Estimates for ideal, clean interfaces

CuAu (101) on TiO2-terminated BaTiO₃ (001) (cubic perovskite structure) by ML-r2SCAN+rVV10 (remark: this method failed a lab check: a work of adhesion's change between two substrates) -> ideal work of separation 1.19 J/m2
tetragonal HfO₂ (001) with an orthorhombic Y₃TaO₇ (100) overlayer by ML-r2SCAN+rVV10 -> ideal work of separation 1.43 J/m2